ML-r²SCAN gives BaAg2HfF8 in #10 a universal anisotropy index of 2.65.
ML-r²SCAN gives NaRhS2 in #166 an elastic constant (C12) of 50 GPa.
ML-r2SCAN+U and HSE06 predicts that Sr4V4O11 in #6 has a largest thickness coupling k2 of 2.35 %.
ML-r2SCAN and r2SCAN+rVV10 predicts that Ba2MgTe2F2 in #115 has a reflectance below the gap of 0.130.
ML-r²SCAN predicts that Cr2RuN in #160 has an interband ε2 (1.5 eV) of 45.1.
ML-r²SCAN predicts that CoNi6Sb in C2/m has a net magnetic moment of 0.567 μB/atom.
ML-r2SCAN+rVV10 gives Sn–Zn–Ga–O glass (26.4 at.% Sn, 4.6 at.% Zn, 4.6 at.% Ga and 64.3 at.% O) (remark: a learned potential made the glass) a mean bond length of 2.042 Å.
ML-r²SCAN predicts that MoCoRh2 in #155 has a reflectance (550 nm) of 67.3 %.
ML-r2SCAN+rVV10 with HSE06 band edges gives Bi(0001) on top of TiPtSn(110) (remark: this method failed a lab check) a hole barrier of 0.48 eV.
ML-r2SCAN+rVV10 with HSE06 band edges predicts that NaScO2(0001) on top of CaCN2(01-12) has a conduction offset (film less substrate) of 1.46 eV.
ML-r2SCAN+rVV10 with HSE06 band edges predicts that SiGe(110) on top of Si2N2O(110) has a conduction offset (film less substrate) of -2.89 eV.
ML-r²SCAN predicts that Y2Co2Zr in #15 has an elastic constant (C11) of 117 GPa.
ML-r2SCAN+rVV10 gives KCuPaS4 in P21/m a cohesive energy of 4.80 eV/atom.
ML-r²SCAN predicts that Ga8Cu3Ir3Pt2 in #13 has a reflectance (650 nm) of 57.1 %.
ML-r2SCAN+rVV10 gives NaInCl4 in #167 a highest phonon frequency of 325 cm-1.
ML-r²SCAN predicts that Mg5Sc18Ag10Rh3 in Cm has an interband ε2 (1.25 eV) of 25.1.
ML-r²SCAN gives InAg2 in #139 a permittivity at 633 nm (ε1) of -16.0.
ML-r²SCAN predicts that the (100) face of BaCrHfO6 in #11 has an estimated gap at face of 1.80 eV.
ML-r²SCAN gives Y9Pu5Sc6Ge15 in #9 a highest plasma frequency of 0.68 eV.
ML-r²SCAN gives Sc7Zn14Tc3Ru3Au in P4/mmm a unscreened plasma energy of free electrons of 2.81 eV.
ML-r2SCAN+U predicts that ScVSbS6 in #102 (absolute temperature 300 K) has a lattice thermal conductivity in 100 nm grains of 2.38 W/(m K).
ML-HSE06 gives TiGeO4 in I41/a an estimated least direct gap of 4.47 eV.
ML-r2SCAN shifted to the HSE06 gap predicts that Sr4Ta2O9 in P63/m has a refractive index at long wavelengths of 1.85.
ML-r2SCAN+U gives the (001) face of Bi2Ti3O9 in #15 a filled surface states above valence top of 0.161 eV.
ML-r2SCAN+rVV10 predicts that MoOS3I in #2 has a distance to the next valence band of 0.236 eV.
ML-r²SCAN gives SrRuO3 in #221 a vibrational free energy (50 K) of 55.3 meV/atom.
ML-r²SCAN gives CaAgAl in #46 a states at the Fermi level of 0.410 per eV per atom.
ML-r²SCAN gives La3Zn2In19Pt6 in P-3m1 an interband ε2 (1.5 eV) of 31.7.
ML-r²SCAN gives GdHPo in #5 (absolute temperature 300 K) a lattice thermal conductivity in 100 nm grains of 3.46 W/(m K).
ML-r²SCAN gives RaCdF4 in Cmc21 an electron density of states mass of 0.49 m_e.
ML-r²SCAN predicts that Sc12VNi9Mo2 in #83 has a Young's modulus of 124 GPa.
ML-r²SCAN gives Y2ScAl3CoSn2 in #160 a size of the spin polarisation at Fermi level of 3.7 %.